## C3Ti3V [No. 8], (001) surface
ML-PBEsol results
surface energy: 2.48 J/m²

## I4/mcm Ta2Si(211) on F-43m ZnS(110)
ML-r2SCAN+rVV10 results
remark: this method failed a lab check
work of separation: 1.77 J/m²

## F7SrTa [No. 11], Ti atom occupying a Ta lattice site
ML-HSE06 results
remark: further charges may be stable
transition level ε(0/−1) measured from the VBM: 1.98 eV

## ilmenite-type CaSnO3(10-14) with a rhombohedral NaRhO2(0001) overlayer, fit 2
ML-r2SCAN+rVV10 with HSE06 band edges results
valence band discontinuity ΔEv (positive if higher in NaRhO2): 2.97 eV

## zinc orthotellurate (Zn3TeO6) [No. 206]
ML-HSE06 results
estimated bandgap: 2.94 eV

## a-Si0.87Zr0.13O0.94N0.71
ML-r2SCAN+rVV10 results
remark: a learned potential made the glass
volumetric mass density: 3.06 g/cm3

## bilayer CrSiTe3
ML-r2SCAN+rVV10 results
remark: this method failed a lab check
work of separation: 0.274 J/m²

## B10N4O9 [No. 38], (011) surface
ML-r²SCAN results
surface energy: 0.96 J/m²